Surrogate-model predictions

[ML-estimated r²SCAN+rVV10] I4/mcm Hf2Ge(101) on Pnnm CrB4(100): ideal work of separation (W_sep) = 4.19 J/m2
[ML-estimated r²SCAN+rVV10] tantalum disilicide (0001)/tin(110): ideal work of separation (W_sep) = 2.11 J/m2
[ML-estimated r²SCAN+rVV10] P-3m1 PtTe2(0001) on Fm-3m Co(100): ideal work of separation (W_sep) = 1.83 J/m2
[ML-estimated r²SCAN+rVV10] lead sesquioxide (100)/strontium stannate (001): ideal work of separation (W_sep) = 1.04 J/m2
[ML-estimated r²SCAN+rVV10] BaAgSb(10-10)/cadmium telluride (110): ideal work of separation (W_sep) = 0.67 J/m2
[ML-estimated r²SCAN+rVV10] protactinium(101)/iron rhodium (110): ideal work of separation (W_sep) = 4.05 J/m2
[ML-estimated r²SCAN+rVV10] Re(0001) on Al2SiO5(001) (andalusite structure) (remark: this method failed a lab check: a work of adhesion's change between two substrates): separation work = 1.28 J/m2
[ML-estimated r²SCAN+rVV10] dysprosium dihydride (110)/Nb₃Te₄(10-10): ideal work of separation (W_sep) = 1.54 J/m2
[ML-estimated r²SCAN+rVV10] P-3m1 TiSe2(0001) on Pm-3n Mo3Ga(111): ideal work of separation (W_sep) = 2.19 J/m2
[ML-estimated r²SCAN+rVV10] NdMg₂(111)/PdCoO₂(0001): ideal work of separation (W_sep) = 4.99 J/m2
[ML-estimated r²SCAN+rVV10] titanium aluminum carbide 312 (0001)/titanium trialuminide (001): ideal work of separation (W_sep) = 4.45 J/m2
[ML-estimated r²SCAN+rVV10] TmIn₃(111)/potassium phosphide (10-10) (remark: this method failed a lab check: work of separation): ideal work of separation (W_sep) = 0.7 J/m2
[ML-estimated r²SCAN+rVV10] tantalum diantimonide (20-1)/potassium aurate (011) (remark: this method failed a lab check: work of separation): ideal work of separation (W_sep) = 0.64 J/m2
[ML-estimated r²SCAN+rVV10] palladium(111)/yttrium orthovanadate (110) interface (remark: this method failed a lab check: a work of adhesion's change between two substrates): separation work = 0.89 J/m2
[ML-estimated r²SCAN+rVV10] zinc(0001)/zirconium dodecaboride (111): ideal work of separation (W_sep) = 2.43 J/m2
[ML-estimated r²SCAN+rVV10] Ag(111) on LiTaO3(11−20) (lithium niobate structure) (remark: this method failed a lab check: a work of adhesion's change between two substrates): separation work = 0.68 J/m2
[ML-estimated r²SCAN+rVV10] aluminum(110)/copper aluminum diselenide (110) (remark: this method failed a lab check: work of separation): ideal work of separation (W_sep) = 0.89 J/m2
[ML-estimated r²SCAN+rVV10] titanium(0001)/bismuth(0001): ideal work of separation (W_sep) = 1.86 J/m2
[ML-estimated r²SCAN+rVV10] palladium(001)/dimolybdenum carbide (110) interface (remark: this method has passed no lab check, and failed one on pairs that react): separation work = 4.21 J/m2
[ML-estimated r²SCAN+rVV10] R-3c AlF3(10-14) on Fm-3m K2SnCl6(110): ideal work of separation (W_sep) = 0.65 J/m2
[ML-estimated r²SCAN+rVV10] Pm-3m Pd3Sn(100) on Pm-3m TiIr3(100): ideal work of separation (W_sep) = 5.66 J/m2
[ML-estimated r²SCAN+rVV10] Hf₂Ge(211)/nickel(110): ideal work of separation (W_sep) = 3.84 J/m2
[ML-estimated r²SCAN+rVV10] TbMg(100)/indium(101): ideal work of separation (W_sep) = 2.27 J/m2
[ML-estimated r²SCAN+rVV10] cubic cadmium sulfide (110)/silicon diselenide (010): ideal work of separation (W_sep) = 0.19 J/m2
[ML-estimated r²SCAN+rVV10] Au(001) on BN(0001) (layered boron nitride structure) (remark: this method failed its lab check): separation work = 0.48 J/m2
[ML-estimated r²SCAN+rVV10] cadmium telluride (110)/calcium hydride bromide (001): ideal work of separation (W_sep) = 0.17 J/m2
[ML-estimated r²SCAN+rVV10] cobalt(0001)/cobalt disilicide (110) interface (remark: this method has passed no lab check, and failed one on pairs that react): separation work = 4.3 J/m2
[ML-estimated r²SCAN+rVV10] Ta₂Ni(101)/gold(111): ideal work of separation (W_sep) = 3.97 J/m2
[ML-estimated r²SCAN+rVV10] manganese antimonide (10-11)/beryllium telluride (110) (remark: this method failed a lab check: work of separation): ideal work of separation (W_sep) = 0.75 J/m2
[ML-estimated r²SCAN+rVV10] Cu3Au(111) on LiF(110) (rock salt structure) (remark: this method failed a lab check: a work of adhesion's change between two substrates): separation work = 0.54 J/m2
[ML-estimated r²SCAN+rVV10] zinc gallium telluride (100)/YCuO₂(11-22): ideal work of separation (W_sep) = 0.94 J/m2
[ML-estimated r²SCAN+rVV10] scandium trialuminide (100)/BaMoO₃(100): ideal work of separation (W_sep) = 2.85 J/m2